Predictions of a model fitted to DFT for materials that may not exist (not calculations).

Crystal  Space group  Functional  Reflectance at 633 nm [%]
KCa7  Fm-3m  ML-r2SCAN  80.1
hexagonal ordered Mg0.5Zn0.5Ti3  P63/mmc  ML-r2SCAN  57.3
rhombohedral Co8GePt6  R-3  ML-r2SCAN  64.7
tetragonal AgInTi6  P4/mmm  ML-r2SCAN  57.7
As2Cu9Au  P4/mmm  ML-r2SCAN  64.3
monoclinic Ag4Al3Ca2Cu7Zn3  Cm  ML-r2SCAN  78.5
monoclinic C2FeSZr4  P2/m  ML-r2SCAN  46.7
tetragonal NiSb5Zr10  I422  ML-r2SCAN  49.0
monoclinic Al8Pd  P2/m  ML-r2SCAN  81.2
tetragonal AlCo2Sc8  P42/mcm  ML-r2SCAN  52.3
cubic Ge4Rh4Sr3  I-43m  ML-r2SCAN  45.4
tetragonal Ge4Ni15Ta  P4/mmm  ML-r2SCAN  67.3
cubic Ca3Ge4Pd4  I-43m  ML-r2SCAN  52.6
orthorhombic InY4Zn2Zr  Cmmm  ML-r2SCAN  51.3
orthorhombic Pd2PtTi  Ama2  ML-r2SCAN  62.6
ErRu2IrC  P4/mmm  ML-r2SCAN  45.8
hexagonal C2InIr4S  P-6m2  ML-r2SCAN  48.6
rhombohedral AmFrTe2  R-3m  ML-r²SCAN+rVV10  21.9
tetragonal Al3LiMgNi2  I4mm  ML-r2SCAN  53.7
monoclinic ordered BaMg0.5Zn0.5Ag3  C2/m  ML-r2SCAN  69.6
tetragonal Ir5NiTa4  P4/mmm  ML-r2SCAN  50.6
tetragonal As3GePd4Sr2  P-4m2  ML-r2SCAN  65.4
Mg5Ga12Al2  C2/m  ML-r2SCAN  78.5
monoclinic Ir2Pr3Si4  C2/m  ML-r2SCAN  46.5
monoclinic MgSb4Te  P2/m  ML-r2SCAN  62.8
orthorhombic Co13CuGa15Ni3S2  Pmn21  ML-r2SCAN  51.4
monoclinic CScY  P21/m  ML-r2SCAN  37.4
monoclinic AsIrSe4  P2/m  ML-r²SCAN+rVV10  38.5
Pd4AuSn  C2/m  ML-r2SCAN  62.1
hexagonal AgAuBi2Sn2  P-6m2  ML-r²SCAN+rVV10  75.1
Ca3Sn2B2P2Au2  P3m1  ML-r²SCAN+rVV10  43.8
trigonal Pd2Pt3Re  P-3m1  ML-r2SCAN  72.4